## Sr2Ag2USe5 [C2]
ML-r2SCAN+rVV10 results
remark: without LO-TO splitting
highest-frequency Γ mode without LO–TO splitting: 203 cm-1

## Al4Ga8PbSeO22 [P1]
ML-DD-r2SCANH with spin-orbit coupling results
estimated E_g: 4.77 eV